Approximate values: calculated results with some random noise added.

Here the Gibbs free energy of grain boundary segregation for Ni dissolved in Co at 400 K is given by approximate r²SCAN as about -0.02 eV.
Our approximate r²SCAN estimate of the Gibbs free energy of grain boundary segregation for Bi in Mo at 450 K is about -1.64 eV.
In the approximate r²SCAN description of Hg dissolved in Pd at 450 K, the Gibbs free energy of grain boundary segregation is about -0.22 eV.
Approximate r²SCAN | F dissolved in Ru at 650 K | Gibbs free energy of grain boundary segregation | about -1.81 eV
Note on Na dissolved in Mo at 550 K: Gibbs free energy of grain boundary segregation with approximate r²SCAN is -0.99 eV.
Turning to As dissolved in Pt at 700 K, the approximate r²SCAN Gibbs free energy of grain boundary segregation amounts to -0.63 eV.
Our approximate r²SCAN estimate of the Gibbs free energy of grain boundary segregation for Te dissolved in Ta at 600 K is about -1.2 eV.
Q: What is the approximate r²SCAN Gibbs free energy of grain boundary segregation for Zr dissolved in Cu at 500 K? A: -1.20 eV.
Question: For C dissolved in Ru at 400 K, what is the Gibbs free energy of grain boundary segregation in approximate r²SCAN? Answer: about -1.2 eV.
